At the ML-r2SCAN level, Ca11Zn2Ga12Ag15 (space group C2/m) shows a predicted band gap of 0.00 eV.